Estimates, from a fitted model

# ML-estimated coefficient of thermal conductivity [W/(cm K)]
As1 Ir1 Tb1 (F-43m, No. 216) = 0.059
As1 Pt3 = 0.0336
In3Fe2B3O12 = 0.074
K1 O8 Sc1 W2 = 0.0286
Pr1 Sc1 Te3 = 0.0099
CuSbTe2 = 0.0347
Cu2 Fe2 O10 Tb3 Tl3 = 0.0179
InFe0.97Co0.03O3 = 0.091